## ZrScMoC3 (I4/mmm)
ML-DFT (r2SCAN) results
bulk elastic modulus: 241 GPa

## Sr2Pd4Ga3Sn (P-4m2)
ML-DFT (r2SCAN) results
bulk elastic modulus: 85 GPa

## LiCa6ScO8 (Fm-3m)
ML-r²SCAN+rVV10 results
bulk elastic modulus: 118 GPa

## TiCo4Rh (Pm)
ML-DFT (r2SCAN) results
bulk elastic modulus: 199 GPa

## ordered Na0.125K1.875O (F-43m)
ML-DFT (r2SCAN) results
bulk elastic modulus: 29 GPa

## AgHg2BS4 (P2_1/c)
ML-r²SCAN+rVV10 results
bulk elastic modulus: 53 GPa

## TiAgZn (P4/nmm)
ML-DFT (r2SCAN) results
bulk elastic modulus: 110 GPa

## Li3Ag3As2Se4S4 (Pmn2_1)
ML-DFT (r2SCAN) results
bulk elastic modulus: 35 GPa